Estimated by a model fitted to DFT

With surrogate HSE06, we obtain for the O<sub>C</sub>–Cl<sub>i</sub> pair in cubic diamond (carbon) (remark: shallow levels aren't counted) a transition level above valence band (+1/0) of 2.18 eV.
Calculations on the Hf<sub>Zr</sub>–P<sub>O</sub> pair in monoclinic zirconium dioxide with ML-estimated HSE06 (remark: shallow levels aren't counted) yield a transition level above valence band (+2/-1) of 2.52 eV.
With ML-estimated HSE06, we obtain for the Sc<sub>Al</sub>–C<sub>i</sub> pair in wurtzite aluminum nitride (remark: shallow levels aren't counted) a transition level above valence band (-1/-2) of 3.81 eV.
With ML-predicted HSE06, we obtain for the C<sub>i</sub>–Cr<sub>i</sub> pair in 4H-silicon carbide (remark: shallow levels aren't counted) a transition level above valence band (+1/0) of 1.63 eV.
Calculations on the La<sub>Ga</sub>–V<sub>Ga</sub> pair in zincblende gallium(III) arsenide with ML-HSE06 (remark: shallow levels aren't counted) yield a transition level above valence band (0/-1) of 0.26 eV.
With ML-estimated HSE06, we obtain for the Sr<sub>Ti</sub>–V<sub>O</sub> pair in anatase (titania) (remark: shallow levels aren't counted) a transition level above valence band (+2/0) of 1.21 eV.
Calculations on Be on Si's site next to Sc on Hf's site in HfSiO4 in I41/amd with ML-HSE06 (remark: shallow levels aren't counted) yield a transition level above valence band (0/-1) of 1.08 eV.
With estimated HSE06, we obtain for the As<sub>O</sub>–Y<sub>Al</sub> pair in theta-aluminum oxide (remark: shallow levels aren't counted) a transition level above valence band (+3/+2) of 1.2 eV.
With estimated HSE06, we obtain for F on O's site next to interstitial C in hexagonal La2O3 in P-3m1 (remark: shallow levels aren't counted) a transition level above valence band (+3/+1) of 2.84 eV.
With estimated HSE06, we obtain for the O<sub>Sr</sub>–P<sub>Sr</sub> pair in tetragonal STO in I4/mcm, no. 140 (remark: shallow levels aren't counted) a transition level above valence band (0/-1) of 2.48 eV.
Calculations on the C<sub>i</sub>–F<sub>i</sub> pair in zincblende SiGe (an ordered alloy) with ML-estimated HSE06 (remark: shallow levels aren't counted) yield a transition level above valence band (0/-1) of 0.5 eV.
With ML-HSE06, we obtain for Mg on Be's site next to Nb on Be's site in wurtzite BeO in P63mc (remark: shallow levels aren't counted) a transition level above valence band (+3/+2) of 2.45 eV.
Calculations on Zr on B's site next to interstitial H in h-BN in P63/mmc with estimated HSE06 (remark: shallow levels aren't counted) yield a transition level above valence band (0/-1) of 5.34 eV.
With estimated HSE06, we obtain for the Be<sub>Ga</sub>–F<sub>i</sub> pair in CuAu-I ordered InGaAs<sub>2</sub> (an ordered alloy) (remark: shallow levels aren't counted) a transition level above valence band (0/-1) of 0.59 eV.
Calculations on the Al<sub>Hf</sub>–Co<sub>i</sub> pair in HZO in Pc, no. 7 (an ordered alloy) with ML-estimated HSE06 (remark: shallow levels aren't counted) yield a transition level above valence band (+3/+2) of 1.07 eV.
Calculations on a pair made of a Br atom occupying an As lattice site and a N atom occupying an As lattice site in zincblende aluminum arsenide with estimated HSE06 (remark: shallow levels aren't counted) yield a transition level above valence band (+1/0) of 1.38 eV.
Calculations on the Ba<sub>Ga</sub>–C<sub>P</sub> pair in zincblende gallium(III) phosphide in F-43m, no. 216 with ML-estimated HSE06 (remark: shallow levels aren't counted) yield a transition level above valence band (0/-1) of 0.65 eV.
With ML-predicted HSE06, we obtain for the Re<sub>Hf</sub>–K<sub>i</sub> pair in monoclinic hafnia in P2<sub>1</sub>/c, no. 14 (remark: shallow levels aren't counted) a transition level above valence band (+3/+2) of 2.38 eV.
Calculations on the Al<sub>Si</sub>–Au<sub>Si</sub> pair in diamond cubic silicon with ML-predicted HSE06 (remark: shallow levels aren't counted) yield a transition level above valence band (-1/-2) of 1.09 eV.
With ML-predicted HSE06, we obtain for the As<sub>O</sub>–Ca<sub>La</sub> pair in rhombohedral LAO (remark: shallow levels aren't counted) a transition level above valence band (-1/-2) of 2.73 eV.
Calculations on the V<sub>O</sub>–Si<sub>i</sub> pair in low quartz (silicon dioxide) with estimated HSE06 (remark: shallow levels aren't counted) yield a transition level above valence band (-1/-2) of 7.59 eV.
Calculations on the Te<sub>Ge</sub>–Mn<sub>i</sub> pair in diamond-cubic germanium with surrogate HSE06 (remark: shallow levels aren't counted) yield a transition level above valence band (+3/+2) of 0.1 eV.
Calculations on the Al<sub>Ge</sub>–Nb<sub>Ge</sub> pair in α-quartz germania with ML-estimated HSE06 (remark: shallow levels aren't counted) yield a transition level above valence band (0/-1) of 5.4 eV.
With surrogate HSE06, we obtain for the Al<sub>In</sub>–As<sub>In</sub> pair in zincblende indium(III) phosphide (remark: shallow levels aren't counted) a transition level above valence band (+2/+1) of 0.58 eV.
With surrogate HSE06, we obtain for the Hf<sub>Ca</sub>–Co<sub>i</sub> pair in cubic calcium fluoride (remark: shallow levels aren't counted) a transition level above valence band (+4/+3) of 3.19 eV.
Calculations on Ga on Cu's site next to a vacancy of O in Cu2O in Pn-3m with estimated HSE06 (remark: shallow levels aren't counted) yield a transition level above valence band (+1/0) of 1.21 eV.
With ML-estimated HSE06, we obtain for the In<sub>Si</sub>–Li<sub>i</sub> pair in beta-silicon nitride (remark: shallow levels aren't counted) a transition level above valence band (0/-2) of 5.06 eV.
Calculations on the Ga<sub>N</sub>–Sr<sub>Ga</sub> pair in α-gallium(III) nitride with ML-estimated HSE06 (remark: shallow levels aren't counted) yield a transition level above valence band (+1/0) of 2.02 eV.
Calculations on Ag on Cd's site next to Mg on Cd's site in zinc-blende CdTe in F-43m with ML-HSE06 (remark: shallow levels aren't counted) yield a transition level above valence band (0/-1) of 0.18 eV.
Calculations on the N<sub>O</sub>–Cu<sub>i</sub> pair in rocksalt magnesia with ML-estimated HSE06 (remark: shallow levels aren't counted) yield a transition level above valence band (+2/+1) of 1.15 eV.
Calculations on the Re<sub>Zr</sub>–K<sub>i</sub> pair in zircon (ZrSiO<sub>4</sub>) with surrogate HSE06 (remark: shallow levels aren't counted) yield a transition level above valence band (-1/-2) of 5.92 eV.
Calculations on Ge on In's site next to a vacancy of In in InGaZnO4 in P2/m (an ordered alloy) with surrogate HSE06 (remark: shallow levels aren't counted) yield a transition level above valence band (+1/-1) of 1.07 eV.